ML estimates (not simulated directly)

Calculations on SrCoRhSi₂ (space group I4̄m2) with ML-r2SCAN meta-GGA yield a K of 81 GPa.
Calculations on BaIrSr₆ (space group P4/mmm) with ML-r2SCAN meta-GGA yield an αs (opaque sample) of 42.0 %.
Calculations on Na₃Ga₂InS₆ (space group P6₃/m) with ML-r2SCAN shifted to the HSE06 gap yield a direct-transition absorption onset at α = 1 × 10⁴ cm⁻¹ of 3.49 eV.
Calculations on Y₂Ru₂Zn₁₅ (space group R3̄m) with ML-r2SCAN meta-GGA yield an absorptive part of the interband relative permittivity at 1.5 eV of 32.7.
Calculations on the CaMgTi₂O₆ (112) surface (space group P4₂mc) (from the bulk band edges) with ML-r2SCAN meta-GGA yield an electron affinity of 3.85 eV.
Calculations on La2Ni3PtFe4 (space group P-4m2) with ML-r2SCAN meta-GGA yield a square root of the mean-square Fermi velocity of 2.75 ×10⁵ m/s.
Calculations on CsNdMnS₃ (space group Cmcm) with ML-HSE06 hybrid DFT (remark: 4f levels left out) yield an estimated SOC-corrected minimum direct gap of 3.15 eV.
With ML-r2SCAN meta-GGA, we obtain for Ca₄Ta₃Tl₄Pd (space group I4/m) a single-crystal elastic constant C33 of 94 GPa.
Calculations on La₉Y₄B₃O₂₄ (space group P3₂21) with ML-r2SCAN meta-GGA yield a me* (∥ ab) of 2.12 m₀.
With ML-r2SCAN+rVV10, we obtain for Cd₄TeSe₂S (space group I4̄2m) (at 300 K) a median phonon lifetime (heat-carrying modes) of 71 ps.
With ML-r2SCAN meta-GGA, we obtain for NiRh₃Si₄ (space group I4/mmm) a L* (CIELAB colour) of 73.5.
With ML-r2SCAN meta-GGA, we obtain for LaMgTa5 (space group P4/mmm) an electronic density of states at the Fermi level N(EF) of 0.99 per eV per atom.
With ML-r2SCAN meta-GGA, we obtain for Ca₃Ag₃Au₂ (space group P6̄2m) a density of states at the Fermi level of 0.357 per eV per atom.
Calculations on GeV₂MoO₁₀ (space group P2₁) with ML-r2SCAN+U yield a speed of sound (transverse waves) of 3.05 km/s.
Calculations on Al5Ge (space group C2/m) with ML-r2SCAN meta-GGA yield an E-modulus of 80 GPa.
Calculations on MgHfZr₄ (space group P2₁/m) with ML-r2SCAN meta-GGA yield a universal elastic anisotropy index of 0.81.
Calculations on CsTbGeSe₄ (space group P2₁) with ML-r2SCAN+rVV10 and r2SCAN yield a maximum longitudinal piezoelectric coefficient d33* of 2.9 pC/N.
Calculations on CaMgPt₂In (space group I4̄m2) with ML-r2SCAN meta-GGA (remark: probably metallic, and in good metals electrons carry most of the heat) yield a minimum lattice thermal conductivity of 0.516 W m⁻¹ K⁻¹.
With ML-r2SCAN meta-GGA, we obtain for LaPS₄ (space group P2₁/c) a phonon free energy Fph(100 K) of 42.1 meV atom⁻¹.
Calculations on Ca₂In₃Ga₃Sn₂Pt₂ (space group P3̄m1) with ML-r2SCAN meta-GGA yield an αs (opaque sample) of 36.3 %.
With ML-r2SCAN meta-GGA, we obtain for CaGd₄Si₃O₁₃ (space group P6₃) a hole effective mass mh* in the (001) plane of 10.4 m₀.
Calculations on the IrO₂(110)/MgPd(100) interface with ML-r2SCAN+rVV10 yield a smallest cross-interface atomic separation of 1.98 Å.
Calculations on HfTe₃ (hafnium tritelluride) (space group P2₁/m) with ML-r2SCAN+D4 yield a mass per unit volume of 7.91 g/cm3.
Calculations on Ba₂Cu₇ (space group R3̄m) with ML-r2SCAN meta-GGA yield a single-crystal elastic constant C44 of 16.1 GPa.